A fitted model's guesses for real and hypothetical materials:

ML-r2SCAN+rVV10 run on TmPS4 (P-1) finished: Debye temperature = 225 K
ML-r2SCAN meta-GGA run on tetragonal Ga2 In2 Y1 (P4/nmm) finished: states at Fermi level with spin-orbit coupling = 0.316 per eV per atom
ML-r2SCAN meta-GGA run on Y3Cu5Al6 (Immm) finished: volume = 17.1 Å³/atom
ML-r2SCAN+U run on monoclinic Co1 O4 Sb1 (C2/m), at 300 K finished: median speed (heat carriers) = 4.20 km/s
ML-r2SCAN with spin–orbit coupling run on triclinic Cs2 F6 Ir1 Na1 (P-1) finished: conduction spin splitting = 0.0 meV
ML-r2SCAN+U run on orthorhombic Ca4 Mn3 O10 (Cmce), (010) slab finished: estimated gap at face = 1.92 eV
ML-r2SCAN meta-GGA run on Ca7Ga3N2 (Cmmm) finished: interband ε2 (2 eV) = 9.7
ML-r2SCAN meta-GGA run on tetragonal Co2 Eu1 Ge1 Mn2 Zn2 (I4/mmm) finished: spin polarisation of current = 19 %